{"compound": "triclinic Cs5Sb2AsBr6O3", "space_group": "P1", "method": "ML-r2SCAN+rVV10", "cohesive energy including spin-orbit coupling [eV/atom]": 3.26}
{"compound": "monoclinic Ag5LaCl6", "space_group": "C2/m", "method": "ML-r2SCAN", "cohesive energy including spin-orbit coupling [eV/atom]": 3.23}
{"compound": "Zr2In3Ag2Sn", "space_group": "Pmmm", "method": "ML-r2SCAN", "cohesive energy including spin-orbit coupling [eV/atom]": 3.62}
{"compound": "tetragonal Ta4MgSi", "space_group": "I422", "method": "ML-r2SCAN", "cohesive energy including spin-orbit coupling [eV/atom]": 6.34}
{"compound": "orthorhombic Ge4AsTe5", "space_group": "Immm", "method": "ML-r2SCAN+rVV10", "cohesive energy including spin-orbit coupling [eV/atom]": 2.96}
{"compound": "tetragonal Hf5Co4Pd", "space_group": "P4/mmm", "method": "ML-r2SCAN", "cohesive energy including spin-orbit coupling [eV/atom]": 5.75}
{"compound": "hexagonal TiRh2Zn3", "space_group": "P6/mmm", "method": "ML-r2SCAN", "cohesive energy including spin-orbit coupling [eV/atom]": 3.70}
{"compound": "monoclinic BaSbP", "space_group": "C2/m", "method": "ML-r2SCAN+rVV10", "cohesive energy including spin-orbit coupling [eV/atom]": 3.76}
{"compound": "monoclinic BaGaBi2", "space_group": "C2/c", "method": "ML-r2SCAN+rVV10", "cohesive energy including spin-orbit coupling [eV/atom]": 2.87}
{"compound": "trigonal Y3Sc2Al3In4Ru", "space_group": "P3m1", "method": "ML-r2SCAN", "cohesive energy including spin-orbit coupling [eV/atom]": 4.13}
{"compound": "orthorhombic Hf6MoSb2", "space_group": "Pna2_1", "method": "ML-r2SCAN", "cohesive energy including spin-orbit coupling [eV/atom]": 5.57}
{"compound": "orthorhombic VNiRhPt", "space_group": "Pmmm", "method": "ML-r2SCAN", "cohesive energy including spin-orbit coupling [eV/atom]": 5.31}